{"compound": "TlSbSe2", "space_group": "P6_3/mmc", "method": "ML-HSE", "predicted band gap [eV]": 0.2}
{"compound": "AuNd3O", "space_group": "Pnma", "method": "ML-HSE", "remark": "4f levels left out", "predicted band gap [eV]": 0.0}
{"compound": "C6H3O4N2Cl", "space_group": "P2_1/c", "method": "ML-HSE", "predicted band gap [eV]": 3.1}
{"compound": "MoWO6", "space_group": "I2_12_12_1", "method": "ML-HSE", "predicted band gap [eV]": 3.2}